Surrogate-model predictions

Task: estimate the estimated r²SCAN+rVV10 result for the rhombohedral Ti$_5$Al$_2$C$_3$(0001)/tetragonal Zr$_2$Ni(101) interface.
Answer: work of interfacial separation 3.59 J/m^2

Q: What does estimated r²SCAN+rVV10 give for the tetragonal Ni$_3$P(110)/cubic LuNiSb(100) interface (remark: this method failed a lab check: work of separation)?
A: The work of interfacial separation is 2.47 J/m^2.

Q: What does estimated r²SCAN+rVV10 give for the tetragonal CoGa$_3$(100)/hexagonal C(0001) interface?
A: The work of interfacial separation is 0.31 J/m^2.

Task: estimate the estimated r²SCAN+rVV10 result for the cubic TiIr$_3$(110)/orthorhombic V$_3$B$_4$(001) interface.
Answer: work of interfacial separation 5.32 J/m^2

Q: What does estimated r²SCAN+rVV10 give for the cubic NbC(100)/hexagonal CuS(0001) interface?
A: The work of interfacial separation is 1.67 J/m^2.

Task: estimate the estimated r²SCAN+rVV10 result for the cubic Yb(100)/cubic LaPt$_2$(110) interface.
Answer: work of interfacial separation 2.7 J/m^2

Q: What does estimated r²SCAN+rVV10 give for the cubic Ti$_3$AlC(100)/TiSi$_2$(001) [Cmcm] interface?
A: The work of interfacial separation is 2.99 J/m^2.

Q: What does estimated r²SCAN+rVV10 give for the rhombohedral AgInO$_2$(01$\bar{1}$2)/cubic Ag$_2$O(110) interface?
A: The work of interfacial separation is 1.38 J/m^2.